However they are worded, all statements below give machine-learned estimates of the named method's results, not calculations or measurements. Some random noise has been added.

The table lists the ML-predicted hybrid DFT (HSE06) binding energy (separated minus paired, all defects neutral) for the 1NN complex of a vacancy left by a missing Te atom with one Al atom adsorbed on the sheet in ML MoTe₂ as about 2.3 eV.
The entry for an interstitial Li atom attached to a monovacancy with four Al substituted in its first shell in α-Ge (remark: all defects neutral) records the ML-predicted hybrid DFT (HSE06) interstitial trapping energy as 0.9 eV.
This section concerns Pd on Al's site next to interstitial Cl in zinc-blende AlAs (F-43m), whose binding energy (positive if they attract) (between neutral defects) in ML-predicted hybrid DFT (HSE06) is 1.1 eV.
Our ML-predicted DFT (r2SCAN) estimate of the work of adhesion (energy per area to part the interface into relaxed surfaces, leaving the impurity where the energy is lower) for the interface between CoAl (110) and MgO (001) containing 0.20 ML of Cl (remark: not checked against measurements) is 0.3 J m⁻².
Turning to corundum-structured Al₂O₃ (112̄0) coated with Pd (001), with 5.6 atoms/nm² of Cl at the boundary (remark: this method failed a lab check: a work of adhesion's change between two substrates), the ML-predicted r2SCAN+rVV10 interfacial work of separation (both surfaces relaxed, impurity retained by the one that binds it more strongly) amounts to 0.5 J m⁻².
Property: segregation energy; system: an extra O atom between lattice sites at the Li/Si (111) interface (remark: an idealized interface); ML-predicted DFT (r2SCAN) value: about -2.19 eV.
The short answer is that the ML-predicted DFT (r2SCAN) segregation energy per dopant atom for Al on the Si sublattice at the interface of Zr₅Ge₃ on Si (100) (remark: an idealized interface) is -2.1 eV.
For a system consisting of Pd (001) on ZnO (101̄0) with 1.2e15 atoms/cm² of N between them (remark: not checked against measurements), the ML-predicted DFT (r2SCAN) work of separation (relaxed separated slabs minus the joined interface, per unit area, with the impurity on its preferred side) is about 0.0 J m⁻².
As for interstitial Ag next to interstitial W in diamond-cubic Ge (Fd-3m), the binding energy of the complex (neutral pair from neutral constituents, energy cost of separating the pair) with ML-predicted hybrid DFT (HSE06) comes out at about 0.6 eV.
The pair binding energy for neutral pair from neutral constituents (positive means attraction) obtained with ML-predicted hybrid DFT (HSE06) for the boron-tantalum pair (Bᵢ–Ta_{Si}) in diamond cubic elemental silicon (Fd-3m) is 1.8 eV.
In the case of W (110)/Al₂SiO₅ (001) with an amount of S equivalent to 0.67 ML between film and substrate (remark: this method failed a lab check: a work of adhesion's change between two substrates), the work of separation after relaxation from ML-predicted r2SCAN+rVV10 is 0.7 J m⁻².
Checked the ML-predicted hybrid DFT (HSE06) complex binding energy for neutral pair from neutral constituents (positive means attraction) for a titanium substitutional on silicon neighboring a chromium substitutional on nitrogen (Ti_Si–Cr_N) in sinoite (disilicon dinitride oxide) and got 0.17 eV.
Entry for RuAl (110) deposited over O at a coverage of 0.33 ML on bixbyite-structured In₂O₃ (110) (remark: not checked against measurements): ML-predicted DFT (r2SCAN) relaxed separation work (lower of the values for leaving the impurity on the film or on the substrate) = 1.57 J m⁻².
For the pair binding energy for neutral pair from neutral constituents (energy cost of separating the pair) for a pair made of a Cu atom occupying an In lattice site and a Sb atom occupying a Ga lattice site in CuAu-type In0.5Ga0.5As (alloy with ordered site occupancy), the ML-predicted hybrid DFT (HSE06) value is 1.60 eV.
Using ML-predicted hybrid DFT (HSE06), we find that the incremental interstitial binding energy for Si containing one vanadium atom in an interstitial position attached to a monovacancy with three S substituted in its first shell (remark: all defects neutral) is about 1.2 eV.
